Surrogate-model predictions

crystal  space group  case  theory  remark  result
wurtzite ZnO  -  H atom at an interstitial site beside Te at an O site  ML-estimated HSE06  shallow levels aren't counted  depth of the +2/+1 level below the CBM 2.52 eV
4H-SiC  P63mc  interstitial Be next to interstitial Cr  surrogate HSE06  shallow levels aren't counted  transition level below conduction band (+2/+1) 1.65 eV
zinc-blende AlAs  F-43m  O_As-Fe_i complex  ML-predicted HSE06  shallow levels aren't counted  transition level below conduction band (+2/+1) 1.81 eV
zinc-blende GaAs  F-43m  phosphorus atom occupying a gallium site paired with tantalum substituting for gallium  ML-predicted HSE06  shallow levels aren't counted  transition level below conduction band (+1/0) 0.39 eV